These calculated values have been blurred a little, so none is exact

crystal & case & theory & binding energy (positive if they attract) (Nb_Hf(0) + Sn_Hf(0) → Nb_Hf–Sn_Hf(0)) [eV] \\
\hline
monoclinic HfO2 & Sn-on-Hf substitution adjacent to the Nb-on-Hf substitution & approximate HSE06 & -0.05 \\